Calculated results with some random noise added

monoclinic hafnium oxide (space group No. 14), vacancy–Sr defect pair (VO–SrHf)
functional: approximate HSE
remark: the host may rearrange around Sr_Hf(0)
E_b (neutral pair from neutral constituents, positive = bound): 7.46 eV